Neural-network predictions for real and hypothetical materials

Within ML-DFT (r2SCAN), a WNi4 contact to CdTe(001) is found to have an interface energy per unit area of 1.1 J/m2.

Within ML-DFT (r2SCAN), an AuSn contact to Si(111), with interfacial Ge is found to have an interface energy per unit area of 0.6 J/m2.

Within ML-DFT (r2SCAN), a NbSn2 contact to diamond(001) is found to have an interface energy per unit area of 4.3 J/m2.

NbGa3 on AlGaAs2(001) was studied in ML-DFT (r2SCAN), where its interface energy per unit area equals 1.1 J/m2.

Ni3Sb on diamond(111) was studied in ML-DFT (r2SCAN), where its interface energy per unit area equals 3.3 J/m2.

Ti2N on GaN(0001) was studied in ML-DFT (r2SCAN), where its interface energy per unit area equals -0.1 J/m2.

Within ML-DFT (r2SCAN), a Cr3Si contact to GaAs(110) is found to have an interface energy per unit area of 2.1 J/m2.

a Nb5Si3 contact to CdZnTe2(110) was studied in ML-DFT (r2SCAN), where its interface energy per unit area equals 1.4 J/m2.

a LaPd3 contact to Si(111), with interfacial In was studied in ML-DFT (r2SCAN), where its interface energy per unit area equals -0.1 J/m2.

Within ML-DFT (r2SCAN), a TiIr contact to GaN(000-1) is found to have an interface energy per unit area of 0.3 J/m2.

a TiAl2 contact to 4H-SiC(0001) was studied in ML-DFT (r2SCAN), where its interface energy per unit area equals 1.6 J/m2.

a Zr3Au contact to CdTe(001) was studied in ML-DFT (r2SCAN), where its interface energy per unit area equals 0.0 J/m2.

Within ML-DFT (r2SCAN), a NiP contact to InP(001) is found to have an interface energy per unit area of 1.1 J/m2.

Within ML-DFT (r2SCAN), a RhSn2 contact to InP(110) is found to have an interface energy per unit area of 0.8 J/m2.

Within ML-DFT (r2SCAN), a VPt3 contact to AlGaN2(10-10) is found to have an interface energy per unit area of 1.6 J/m2.

a GdB2 contact to InAlP2(001) was studied in ML-DFT (r2SCAN), where its interface energy per unit area equals -0.2 J/m2.

Within ML-DFT (r2SCAN), a Li contact to InGaAs2(110) is found to have an interface energy per unit area of -3.2 J/m2.

HfH2 on ZnS(001) was studied in ML-DFT (r2SCAN), where its interface energy per unit area equals 0.1 J/m2.

NbZn3 on ZnSe(001) was studied in ML-DFT (r2SCAN), where its interface energy per unit area equals 1.0 J/m2.

Within ML-DFT (r2SCAN), a PtBi2 contact to 6H-SiC(0001) is found to have an interface energy per unit area of 1.3 J/m2.

Within ML-DFT (r2SCAN), RuO2 on CdZnTe2(110) is found to have an interface energy per unit area of -0.2 J/m2.

a NbAu2 contact to Si(110) was studied in ML-DFT (r2SCAN), where its interface energy per unit area equals 0.9 J/m2.

Ni2Si on Cd2SeTe(110) was studied in ML-DFT (r2SCAN), where its interface energy per unit area equals 1.5 J/m2.

an YAs contact to c-BN(001) was studied in ML-DFT (r2SCAN), where its interface energy per unit area equals 4.0 J/m2.